Estimates for ideal, clean interfaces

film of hexagonal NbAu2(10-10) on tetragonal tantalum phosphide (103) | ML-predicted r2SCAN+rVV10 | work of separation 3.9 J/m²
film of rhombohedral boron subphosphide (10-11) on β-PbF2(110) | ML-predicted r2SCAN+rVV10 | work of separation 1.2 J/m²